Surrogate-model predictions

Crystal  Symmetry  System  Functional  Remark  Result
rutile SnO2  P42/mnm  Br_O-Sb_Sn complex  estimated HSE06  -  E_B (neutral) -0.56 eV
α-quartz GeO2  -  complex of B at a Ge site and S substituting for O  ML-predicted HSE06  shallow levels aren't counted  transition level above valence band (+3/+1) 1.04 eV
zinc-blende GaAs  -  substitutional Mg on the Ga sublattice paired with a C interstitial  ML-HSE06  -  binding energy of the -1 complex 0.42 eV
4H-SiC  P63mc  complex of Cl on the C site and a N interstitial  ML-predicted HSE06  -  binding energy with the Fermi level at mid-gap 1.74 eV
GaN  P63mc  Zr_int [+4], wurtzite  ML-predicted HSE06  -  migration energy 1.71 eV
cubic BAs  F-43m  cadmium in place of one boron atom paired with iron in place of one boron atom  surrogate HSE06  -  equilibrium binding energy at the valence band's top 0.3 eV
wurtzite AlN  P63mc  nearest-neighbor pair of interstitial K and Zr on the Al site  ML-predicted HSE06  shallow levels aren't counted  energy of the +2/+1 transition above the valence band top 3.84 eV
bixbyite In2O3  -  Cu at an interstitial site paired with one Ti atom in place of a host In atom at nearest-neighbour distance  ML-predicted HSE06  -  binding energy (positive if they attract) (Ti_In(+1) + Cu_i(+1) → Ti_In–Cu_i(+2)) -0.08 eV